Approximate values: calculated results with some random noise added.

Our approximate r2SCAN+rVV10 with HSE06 band edges estimate of the valence band discontinuity ΔEv (positive if higher in BiTeI) for a vertical MoSi2N4/BiTeI heterostructure of monolayers (remark: this method failed a lab check: barrier for holes) is -0.1 eV.
The approximate r2SCAN+rVV10 with HSE06 band edges data give the valence band discontinuity ΔEv (positive if higher in ZrNI) for a vertical CdPSe3/ZrNI heterostructure of monolayers (remark: this method failed a lab check: barrier for holes) as 0.5 eV.
The predicted valence band discontinuity ΔEv (positive if higher in ZrNI) for phosphorene on ZrNI (remark: this method failed a lab check: barrier for holes), using approximate r2SCAN+rVV10 with HSE06 band edges, is -0.12 eV.
Going by approximate r2SCAN+rVV10 with HSE06 band edges, the valence band discontinuity ΔEv (positive if higher in WTeSe) for a vertical MoSeTe/WTeSe heterostructure of monolayers (remark: this method failed a lab check: barrier for holes) should be about -0.06 eV.
Our approximate r2SCAN+rVV10 with HSE06 band edges estimate of the valence band discontinuity ΔEv (positive if higher in PdSe2) for a vertical WTeS/PdSe2 heterostructure of monolayers (remark: this method failed a lab check: barrier for holes) is about 0.1 eV.
Note that the approximate r2SCAN+rVV10 with HSE06 band edges valence band discontinuity ΔEv (positive if higher in Mo0.75W0.25Te2) for a vertical antimonene/W0.25Mo0.75Te2 heterostructure of monolayers (remark: this method failed a lab check: barrier for holes) is -0.4 eV.
We report the approximate r2SCAN+rVV10 with HSE06 band edges valence band discontinuity ΔEv (positive if higher in PdSe2) for WS2 on PdSe2 (remark: this method failed a lab check: barrier for holes) as about -0.6 eV.
With approximate r2SCAN+rVV10 with HSE06 band edges, the valence band discontinuity ΔEv (positive if higher in GaS) for a vertical CdI2/GaS heterostructure of monolayers (remark: this method failed a lab check: barrier for holes) is 0.01 eV.
For reference, the approximate r2SCAN+rVV10 with HSE06 band edges valence band discontinuity ΔEv (positive if higher in MoSi2N4) for a vertical CaI2/MoSi2N4 heterostructure of monolayers (remark: this method failed a lab check: barrier for holes) is about 0.70 eV.
Entry for a vertical TeO2/BiOI heterostructure of monolayers (remark: this method failed a lab check: barrier for holes): approximate r2SCAN+rVV10 with HSE06 band edges valence band discontinuity ΔEv (positive if higher in BiOI) = about -0.5 eV.
Method: approximate r2SCAN+rVV10 with HSE06 band edges; property: valence band discontinuity ΔEv (positive if higher in HfS2); structure: SnO on HfS2 (remark: this method failed a lab check: barrier for holes); value: about -0.93 eV.
